All values below are estimates from a machine-learned model of what the named method would give, not calculations or measurements. Some random noise has been added.

For substitutional phosphorus on the Ge site at the germanium(110) face beneath a layer of yttrium monosilicide (CrB type) (remark: an idealized interface), we find the ML-r²SCAN solute segregation energy (energy with the dopant at its preferred interface site less that with it in the semiconductor) to be about -1.03 eV.
With the ML-r²SCAN functional, the interfacial dopant segregation energy for interstitial carbon at the interface that silicon(111) forms with PtIn₂ (remark: an idealized interface) works out to -2.1 eV.
With the ML-r²SCAN functional, the energy of segregation (dopant at the optimal interface site minus dopant in the semiconductor) for one palladium atom in an interstitial position at the interface between diyttrium carbide (relaxed from COD 1531888) and silicon(001) (remark: an idealized interface) works out to -2.6 eV.
Modelling nitrogen at an interstitial site at the junction of C₄₉-TiSi₂ and germanium(111) (remark: an idealized interface) with ML-r²SCAN, one finds that the minimum segregation energy (interface minus semiconductor interior, at the most favourable site) is -3.2 eV.
Our ML-r²SCAN estimate of the dopant segregation energy (positive if the dopant prefers the semiconductor interior to every interface site) for an interface between trivanadium silicide and silicon(110) containing the fluorine interstitial (remark: an idealized interface) is about -1.5 eV.
Based on ML-r²SCAN, the minimum segregation energy (interface minus semiconductor interior, at the most favourable site) for a single aluminum interstitial at the interface of hafnium digermanide on silicon(001) (remark: an idealized interface) is estimated at -1.6 eV.
ML-r²SCAN | aluminum substituting for Si at the interface between Mo₈P₅ and silicon(111) (remark: an idealized interface) | segregation energy per dopant atom | -1.1 eV
The value we adopt for the ML-r²SCAN segregation energy (energy change on moving the dopant from inside the semiconductor to its most stable interface site) of sulfur at an interstitial site at the plane of contact between a-Ta₀.₇La₀.₃O₂.₂ and silicon(001) (remark: an idealized interface; a learned potential made the glass) is about -1.5 eV.
Q: What is the ML-r²SCAN interface segregation energy for a single lithium interstitial at the silicon(110) face beneath a layer of hafnium nitride (rock salt) (remark: an idealized interface)? A: -0.81 eV.
In the ML-r²SCAN description of indium substituting for Ge at the interface of germanium(110) with an overlayer of gadolinium monosilicide (remark: an idealized interface), the interfacial segregation energy is about -0.8 eV.
Next is the palladium interstitial sitting between the strontium film and the silicon(111) surface (remark: an idealized interface), where ML-r²SCAN puts the interface segregation energy (referenced to the dopant inside the semiconductor, negative if the best interface site attracts it) at -1.89 eV.
With ML-r²SCAN, the best-site segregation energy for gold on silicon(111) with phosphorus substituting for Si at the interface (remark: an idealized interface) is -0.90 eV.
In this work, the segregation energy (best interface site versus semiconductor bulk, negative values favour pile-up) for indium occupying one Si site sitting between the tungsten digermanide film and the silicon(001) surface (remark: an idealized interface) at the ML-r²SCAN level is -1.2 eV.
Property: dopant segregation energy (positive if the dopant prefers the semiconductor interior to every interface site); system: a single carbon interstitial placed at the a-Zr₀.₉Al₀.₁O₁.₉₅-on-silicon(001) interface (remark: an idealized interface; a learned potential made the glass); ML-r²SCAN value: -0.94 eV.
Checked the ML-r²SCAN energy of segregation (dopant at the optimal interface site minus dopant in the semiconductor) for substitutional arsenic on the Si site sitting between the Mo₃Ge film and the silicon(110) surface (remark: an idealized interface) and got -0.62 eV.
